ML-r2SCAN+rVV10 with HSE06 band edges gives Pm-3m FeCo(110) on C2/m Zn2V2O7(021) (remark: this method failed a lab check) an electron barrier of 0.44 eV.
ML-r2SCAN+rVV10 predicts that an Au1 Cs1 Se1(010) slab (space group Cmcm) (from the bulk band edges) has an ionization energy of 4.09 eV.
ML-r2SCAN+rVV10 predicts that Br4 Ge1 Mn1 (space group C2/m) has a hole mass of 1.30 m_e.
ML-r2SCAN+U predicts that the neutral Te vacancy in Se8 Te3 (space group Pbam) (tellurium-rich environment) has a formation energy of 1.05 eV.
ML-r2SCAN meta-GGA predicts that RaSr3F8 (space group Pm-3m) (at 300 K) has an isotopically pure lattice thermal conductivity of 4.8 W/(m K).
ML-r2SCAN with HSE06 band edges predicts that O vacancy in LuAlO3 (space group Pnma) (remark: further charges may be stable) has a transition level above valence band (0/-1) of 6.85 eV.
ML-DFT (PBEsol) predicts that Al1 La9 Si1 Zn25 (space group P4/mmm) has a predicted band gap of 0.00 eV.
ML-r2SCAN meta-GGA gives a Pd6 Rh1 Zn5(131) slab (space group Cmmm) a work function of 4.70 eV.
ML-r2SCAN+rVV10 gives a film of cubic strontium chloride (111) on tetragonal copper gallium sulfide (110) (remark: this method failed a lab check) a work of separation of 0.36 J/m².
ML-r2SCAN+rVV10 predicts that a-La30.8Al9.2O60 (remark: a learned potential made the glass) has a Young's modulus of 83 GPa.
ML-r2SCAN meta-GGA predicts that InGaAsP (space group R3m) has a shear modulus of 38.8 GPa.
ML-r2SCAN meta-GGA predicts that MgAl2GeC3 (space group Pnma) has a bulk modulus of 154 GPa.
ML-r2SCAN meta-GGA predicts that Ca2SiTaN4 (space group P2/m) has a bulk modulus of 195 GPa.
ML-HSE06 hybrid DFT predicts that Y-site Zr in F3 Y1 (space group Pnma) (remark: further charges may be stable) has a transition level above valence band (+1/0) of 7.44 eV.
ML-r2SCAN+rVV10 with HSE06 band edges predicts that monolayer WSi2N4 on Ru(10-10) (remark: this method failed a lab check) has an electron barrier of 0.64 eV.
ML-r2SCAN meta-GGA gives Cu2 Ge1 Hf6 P3 Zr3 (space group P4/mmm) a shear modulus of 84 GPa.